Estimated by a model fitted to DFT

{"compound": "β-Si3N4", "system": "nearest-neighbor pair of P substituting for N and Na on the Si site", "method": "ML-estimated HSE06", "complex binding energy for total charge 0 [eV]": 3.61}
{"compound": "monoclinic HfO2", "space_group": "P21/c", "system": "interstitial nitrogen beside interstitial copper", "method": "ML-predicted HSE06", "energy gain upon Cu_i(+2) + N_i(+2) → Cu_i–N_i(+4) [eV]": -0.54}
{"compound": "diamond-cubic Ge", "space_group": "Fd-3m", "system": "vacancy of Ge next to interstitial Cr", "method": "ML-predicted HSE06", "binding energy (attraction positive) for v_Ge(-1) + Cr_i(+1) → v_Ge–Cr_i(0) [eV]": 2.36}
{"compound": "θ-Al2O3", "system": "Ba substituting for Al next to interstitial F", "method": "ML-predicted HSE06", "energy released by the reaction Ba_Al(+1) + F_i(0) → Ba_Al–F_i(+1) [eV]": 1.25}
{"compound": "monoclinic ZrO2", "space_group": "P21/c", "system": "W substituting for Zr in the first coordination shell of one Li atom in place of a host Zr atom", "method": "surrogate HSE06", "stabilization energy of the pair in Li_Zr(-1) + W_Zr(+2) → Li_Zr–W_Zr(+1) [eV]": 0.75}
{"compound": "cubic In2O3", "system": "Mo_In substitutional defect as a nearest neighbour of Lu at a site normally held by In", "method": "ML-predicted HSE06", "binding energy for E_F pinned at the host's own trapped hole's level [eV]": 0.09}
{"compound": "β-Ga2O3", "system": "Fe_Ga substitutional defect with the Y-on-Ga substitution as its nearest neighbour", "method": "surrogate HSE06", "stabilization energy of the pair in Fe_Ga(-1) + Y_Ga(0) → Fe_Ga–Y_Ga(-1) [eV]": 0.12}
{"compound": "hexagonal BN", "system": "Cr atom at an interstitial site paired with a K atom at an interstitial site", "method": "ML-predicted HSE06", "pair binding energy for a Fermi level at the valence band's top [eV]": -1.36}